Surrogate-model predictions

Pnma NaMgF3(001) on F-43m ScNiSb(110)
functional: ML-estimated r²SCAN+rVV10
work of interfacial separation: 0.58 J m⁻²

Zr2Si(101)/TaRu(101)
functional: ML-estimated r²SCAN+rVV10
work of interfacial separation: 3.87 J m⁻²